Values estimated by a neural network for known or invented materials:

Bi1 Fe1 Sc1 (P-62m) by ML-r²SCAN -> predicted band gap Eg 0.0 eV
B2 P1 (P6/mmm) by ML-r²SCAN -> predicted band gap Eg 0.0 eV
Ag1 Nb1 Ni1 (P6_3/mmc) by ML-r²SCAN -> predicted band gap Eg 0.0 eV
Ag1 Br12 K5 Np1 V1 (P2/m) by ML-r2SCAN+U+rVV10 -> predicted band gap Eg 1.0 eV
As8 Ba4 Ti3 Zr1 (P6_3/mmc) by ML-r²SCAN -> predicted band gap Eg 0.0 eV
LiNiPO4 (lithium nickel phosphate) (Cc) by ML-r2SCAN+U -> predicted band gap Eg 3.7 eV
Cu4 Ga8 Ho10 Na1 Rh6 (Immm) by ML-r²SCAN (remark: 4f levels left out) -> predicted band gap Eg 0.0 eV
Cu5O4F (P6/mmm) by ML-r²SCAN -> predicted band gap Eg 0.0 eV